{"formula": "Ga10Cu3SiTe6As7", "sg": "Cm", "xc": "ML-r²SCAN+rVV10", "Debye temperature (ΘD) [K]": 285}
{"formula": "YCo4Ga", "sg": "P-6m2", "xc": "ML-DFT (r2SCAN)", "Debye temperature (ΘD) [K]": 383}